Estimates, from a fitted model

ML-estimated static dielectric constant ε_s
Yb(BO2)3 is 9
Ba2HoNbCe0.0144Er0.0036O6.036 is 40
KCrW2O8 is 11
Cu3SeO6 is 9
Ca7In6Si6O28 is 11
Sm0.02Nd1.98O3 is 21
SrCaLaNbO6 is 30
Dy2CuO4 is 16
HoTiTa0.95Mo0.05O6 is 28
ScGaO3 is 15
Rb8GaAsPb2O12 is 9
Bi5ClO7 is 28
Co2Si2O7 is 7.3
HLiZnO2 is 6.7
LiErTiNb2O9 is 29
Be0.61Mg0.39O (Fm-3m, No. 225) is 9